These calculated values have been blurred a little, so none is exact

| formula | symmetry | system | theory | result |
|---|---|---|---|---|
| α-SnO | P4/nmm | Ga-Ga pair (Ga_Sn–Ga_Sn) | approximate hybrid DFT (HSE06) | transition level above valence band (+2/0) 0 eV |
| 4H-SiC | P63mc | P on Si's site next to interstitial N | approximate hybrid DFT (HSE06) | transition level above valence band (+2/+1) 0.01 eV |